Source of all values: a machine-learned model estimating the named method's output, not calculations or measurements. Some random noise has been added.

The predicted total complex binding energy (summed formation energies of the neutral constituents minus that of the neutral cluster) for the In2Al2V complex in Si (Fd-3m), using estimated HSE06, is 5.9 eV.
For an extra B atom between lattice sites at the interface between Li (bcc) and Si(001) (remark: an idealized interface), the estimated r2SCAN segregation energy (best interface site versus semiconductor bulk, negative values favour pile-up) is about -3.7 eV.
What does estimated r2SCAN+rVV10 give for the relaxed work of separation (impurity left on the energetically preferred surface) of the Mo(110)/rock salt-type NaCl(110) interface after the addition of P at a dose of 4.6e14 cm^-2 (remark: this method failed a lab check: a work of adhesion's change between two substrates)? 0.6 J/m².
When a pair of adjacent defects in silicon comprising Cu at an interstitial site and a single Ba atom replacing Si is treated with estimated HSE06, the pair binding energy (energy of the isolated neutral defects minus that of the neutral pair) is 2.0 eV.
In the estimated HSE06 description of a single H interstitial and the S interstitial in adjacent positions in the germanium lattice, the neutral-state binding energy is 0.5 eV.
Density functional theory with estimated HSE06 puts the pair dissociation energy (energy needed to split the neutral pair into isolated neutral defects) for SiGe containing the F_Ge substitutional defect and Na substituting for Ge as nearest neighbours at 2.85 eV.
The pair binding energy obtained with estimated HSE06 for N on the Ge sublattice adjacent to an interstitial Zn atom in SiGe (F-43m) (remark: all defects neutral) is 3.0 eV.
If you need the pair stabilization energy (energy saved by combining two neutral defects into a neutral complex) for the Cu_Ge substitutional defect and C at a site normally held by Ge side by side in SiGe (F-43m), estimated HSE06 gives about 0.16 eV.
For the binding energy (separated minus paired, all defects neutral) for a pair of adjacent defects in SiGe comprising Sr occupying one Si site and one Bi atom in place of a host Si atom, the estimated HSE06 value is 1.2 eV.
We report the estimated HSE06 pair binding strength (energy by which the neutral pair lies below its separate neutral constituents) for the nearest-neighbour configuration of an extra Zr atom between lattice sites and a single W atom replacing Zr in ZrSiO4 (I41/amd) as 4.70 eV.
Estimated r2SCAN dopant segregation energy (best interface site relative to the semiconductor interior, negative if the interface is preferred) for N substituting for Ge at the buried interface of PtSi (MnP type)-covered Ge(110) (remark: an idealized interface): -2.21 eV.
This section concerns the nearest-neighbour configuration of Ru substituting for Hf and an empty Si lattice site in hafnon, HfSiO4, whose neutral binding energy (referenced to the two isolated neutral defects, positive if pairing is favoured) in estimated HSE06 is 2.1 eV.
For the 1NN complex of a single H atom replacing S with the Ga_Mo substitutional defect in monolayer MoS2, estimated HSE06 gives the defect binding energy (pair and separate parts all uncharged, positive means bound) as about 1.5 eV.
For the C-on-Ge substitution located at the Ge(111)/Os boundary (remark: an idealized interface), the segregation energy per atom (most stable interface position minus a position inside the semiconductor) at the estimated r2SCAN level of theory is about -0.5 eV.
Turning to interstitial Ti placed at the Pd2Ge-on-Si(111) interface (remark: an idealized interface), the estimated r2SCAN segregation energy (energy change on moving the dopant from inside the semiconductor to its most stable interface site) amounts to -1.52 eV.
Within estimated HSE06, the defect-defect binding energy for substitutional Si on the O site and one W atom in an interstitial position in adjacent positions in the HfZrO4 (Pc) lattice (remark: all defects neutral) comes to about 2.2 eV.
For an extra Pt atom between lattice sites at the interface of Si(111) with an overlayer of YGa2 (remark: an idealized interface), the minimum segregation energy (interface minus semiconductor interior, at the most favourable site) at the estimated r2SCAN level of theory is -2.14 eV.
For a single C interstitial and an interstitial Hf atom in adjacent positions in the 3C-SiC lattice, estimated HSE06 gives the neutral binding energy (referenced to the two isolated neutral defects, positive if pairing is favoured) as 2.1 eV.
